# Surrogate-model predictions for materials that may not exist (not calculations)

Compound	Symmetry	Case	Method	Remark	Result
a-As₁₆Se₈₄	-	-	an ML model of a learned potential	-	mass density (ρ) 4.14 g/cc
MnN₂Ti	P3̄m1	-	ML-DFT (r2SCAN)	-	E_form -1.18 eV per atom
body-centered cubic W (110)/trigonal Ag₂BaS₂ (0001) stack	-	-	ML-r²SCAN+rVV10 with HSE06 band edges	this method failed a lab check	E_c − E_F at the interface 0.12 eV
Y	P63/mmc	dilute P solute	ML-DFT (r2SCAN)	-	solution enthalpy referenced to the pure solute element -2.15 eV
AuCr₂FeSn₂	I4̄2d	-	ML-DFT (r2SCAN)	without LO-TO splitting	highest phonon wavenumber at q = 0 (without LO–TO splitting) 234 1/cm
a-Bi₂₄Ga₂₉Te₁₇Se₃₀	-	-	ML-DFT (r2SCAN)	a learned potential made the glass	static relative permittivity 21.6
Ca₂GeS₄	Ama2	-	ML-r²SCAN, over all directions	-	CBM effective mass 0.71 m_0
a-In₁₉Ge₁₂Se₄₄Te₂₅	-	-	ML-r²SCAN+rVV10	a learned potential made the glass	mass density (ρ) 5.21 g/cc
InZr on ZrO₂, with 2 interfacial O atoms per nm²	-	-	ML-DFT (r2SCAN)	a learned potential made the glass	unrelaxed W_sep 3.23 J m-2
Cl₂Hg	P3̄m1	-	ML-r²SCAN+rVV10	-	m_h 1.90 m_0
a-SiO₂/(Tb,Ti)O_x/a-HfO₂ (Tb:Ti = 75:25 in the interlayer)	-	-	ML-DFT (r2SCAN)	a learned potential made the glass; this method failed a lab check; the HfO2 is largely crystalline	gate threshold voltage shift -0.299 V
In₂O₄Zn	Fd3̄m	substitutional lithium on the zinc site	ML-r²SCAN with HSE06 band edges	further charges may be stable	acceptor ionization energy (-/0) 0.64 eV
Ir₄Rh₂S₂Se	P4/mmm	-	ML-DFT (r2SCAN)	-	E_form -0.08 eV per atom
cubic CaTe (100)/cubic CsCl (110)	-	-	ML-r²SCAN+rVV10	this method failed a lab check	work of separation (WoS) 0.36 J m-2
AsPd₆Sr₂Zn	C2/m	-	ML-DFT (r2SCAN)	-	E_form -0.62 eV per atom
a-Si₄₃C₂₆N₂₄H₇ (ρ = 2.233 g/cm³)	-	-	ML-r²SCAN+rVV10	a learned potential made the glass	modulus of elasticity 157 GPa
tetragonal NbP (001)/chalcopyrite CaGeN₂ (110) stack	-	-	ML-r²SCAN+rVV10 with HSE06 band edges	this method failed a lab check	E_c − E_F at the interface 1.82 eV
GaNbO₄	P1̄	neutral missing oxygen atom, O-rich	ML-DFT (r2SCAN)	-	formation energy 5.14 eV
MgCu2-type ZrW₂ (111)/rhombohedral InF₃ (011̄2)	-	-	ML-r²SCAN+rVV10	this method failed a lab check	work of separation (WoS) 3.30 J m-2
a-Sb₅₅Ge₁₅S₁₉Te₁₁	-	-	ML-r²SCAN with HSE06's shift	a learned potential made the glass; this method failed a lab check	predicted Tauc band gap 0.30 eV
N₃NaS₆Zr₆ (101̄2) surface	P3̄1m	-	ML-DFT (r2SCAN)	-	E_vac − E_F 4.01 eV
VCoSi on top of β-Ga₂O₃ (100)	-	-	ML-r²SCAN with HSE06 band edges	this method failed a lab check	E_c − E_F at the interface 0.29 eV
Ag2MgGa2S5	Cm	-	ML-vdW-DF-cx	-	E_form -0.68 eV per atom
Mg₂O₆PbZr	R3̄	neutral missing oxygen atom, O-rich	ML-DFT (r2SCAN)	-	formation energy 2.63 eV
Br₈Cu₂Zn₃	P4̄	-	ML-hybrid DFT (HSE06)	-	predicted VBM–CBM gap 3.15 eV
Hg₃MgTe₄	P4̄3m	substitutional aluminum on the magnesium site, in the growth that favours it most	ML-r²SCAN+rVV10 with HSE06 band edges	further charges may be stable	formation energy (E_F = E_g/2) -0.25 eV
Nb	-	tungsten dissolved at low concentration	ML-DFT (r2SCAN)	-	solution enthalpy referenced to the pure solute element -0.05 eV
SrZr2O2	R-3m	(01-18) surface	ML-DFT (r2SCAN)	-	specific surface energy 1.10 J m-2
AgTa₀.₇₅Nb₀.₂₅O₃–SrSnO₃ heterointerface (substrate: LaScO₃(001))	-	-	an ML model of a dielectric-dependent hybrid with spin–orbit coupling	this method failed a lab check	E_c(SrSnO₃) - E_c(AgTa₀.₇₅Nb₀.₂₅O₃) 0.24 eV
C₄Mg₃O₁₂Sr (12̄1) surface	P1̄	-	ML-r²SCAN+rVV10	-	specific surface energy 0.72 J m-2
Li₂MgO₈W₂ (011̄) surface	P1̄	-	ML-DFT (r2SCAN)	-	VBM depth below vacuum 7.58 eV
Ge₇Ni₄Sn₂Zn	P1	-	ML-DFT (r2SCAN)	-	bulk elastic modulus 102 GPa